Calculated results with some random noise added

## monoclinic HfO2 (P21/c), nearest-neighbor pair of Sc substituting for Hf and Nb replacing a Hf atom
approximate HSE06 results
transition level below conduction band (0/-1): 1.75 eV

## bixbyite Sc2O3, Zr at a site normally held by Sc immediately neighbouring one Mg atom in place of a host Sc atom
approximate HSE06 results
pair binding energy for a Fermi level at mid-gap: 0.24 eV

## zinc-blende GaAs, Be on Ga's site next to Te on As's site
approximate HSE06 results
binding energy, neutral complex from neutral partners: 1.9 eV

## zinc-blende ZnSe, nearest-neighbour configuration of the Zn vacancy and Li on the Zn sublattice
approximate HSE06 results
remark: Li_Zn–v_Zn can rearrange into a lower defect
thermodynamic -1/-2 level above the valence band: 0.82 eV

## cubic BN, V_B defect immediately neighbouring S substituting for N
approximate HSE06 results
remark: S_N–v_B(0) has rearranged away from the named sites
0/-1 thermodynamic level (from VBM): 2.68 eV

## 4H-SiC, B on C's site next to Si on C's site
approximate HSE06 results
binding energy (positive if they attract) (B_C(0) + Si_C(+1) → B_C–Si_C(+1)): 1.42 eV

## zinc-blende ZnS, V_Zn defect as a nearest neighbour of an empty S lattice site
approximate HSE06 results
association energy for v_S(+2) + v_Zn(-2) → v_S–v_Zn(0): 2.43 eV

## YOF, Ca(Y) diffusing via V(Y) in charge state -4, rhombohedral
approximate HSE06 results
remark: The guest and the vacancy have formal charges of one sign, so they may repel, and be kept together only by the definition
migration barrier (within the (0 0 1) plane): 3.38 eV

## MgO, Cu_int^+1, rock-salt
approximate r2SCAN results
migration barrier (in all three dimensions): 0.51 eV

## monoclinic ZrO2, one F atom in an interstitial position and Nb substituting for Zr on neighbouring sites
approximate HSE06 results
remark: Nb_Zr–F_i can rearrange into a lower defect; the host may rearrange around F_i(0); F_i can rearrange into a lower defect
fixed-charge binding energy for Nb_Zr(+1) + F_i(0) → Nb_Zr–F_i(+1): 0.2 eV

## AlN, H atom at an interstitial site in charge state -1, wurtzite
approximate HSE06 results
activation energy for migration (along [0 0 1]): 2.49 eV

## α-quartz SiO2, Ga in place of one Si atom next to interstitial Cu
approximate HSE06 results
binding energy (positive if they attract) (Fermi level at the valence band's top): 1.4 eV

## hexagonal La2O3, Si_La substitutional defect adjacent to a single Ge atom replacing La
approximate HSE06 results
thermodynamic 0/-2 level above the valence band: 4.94 eV

## Si2N2O (Cmc21), vacancy on the silicon site
approximate HSE06 results
remark: a lower state of v_Si(+1) may be missing; v_Si can rearrange into a lower defect
+1/0 level, VBM-referenced: 1.13 eV

## rhombohedral LaAlO3, vacancy of Al next to a vacancy of O
approximate HSE06 results
remark: the host may rearrange around v_Al–v_O(+2)
energy released by the reaction v_Al(0) + v_O(+2) → v_Al–v_O(+2): 1.61 eV

## 2H-MoS2 (P63/mmc), missing S atom beside W replacing a Mo atom
approximate HSE06 results
E_B (neutral): -0.28 eV

## zinc-blende BAs, interstitial Be atoms with charge +2
approximate r2SCAN results
activation energy for migration (in all three dimensions): 1.19 eV

## silicon, Bi replacing a Si atom paired with S at a Si site
approximate HSE06 results
association energy for Bi_Si(+1) + S_Si(0) → Bi_Si–S_Si(+1): 1.14 eV

## beta-Ga2O3 (C2/m), O interstitial next to one Ge atom in place of a host Ga atom
approximate HSE06 results
energy gain upon Ge_Ga(+1) + O_i(-2) → Ge_Ga–O_i(-1): 1.1 eV

## zircon, ZrSiO4, F-on-O substitution and the Zr monovacancy on neighbouring sites
approximate HSE06 results
binding energy of the -1 complex: 2.36 eV

## wurtzite GaN (P63mc), In_Ga-Zn_Ga pair
approximate HSE06 results
binding energy with pair and constituents neutral: -0.46 eV

## zinc-blende CdTe (F-43m), V_Te defect and the V_Te defect side by side
approximate HSE06 results
Fermi-level-dependent binding energy at the conduction band's bottom: 0.41 eV

## HfSiO4 (I41/amd), complex of substitutional F on the O sublattice and P at a Si site
approximate HSE06 results
remark: the host may rearrange around F_O(-1)
binding energy (positive if they attract) (F_O(-1) + P_Si(+1) → F_O–P_Si(0)): 2.07 eV

## ZnTe (F-43m), Te vacancy
approximate HSE06 results
remark: v_Te can rearrange into a lower defect
E_C − ε(+2/0): 1.59 eV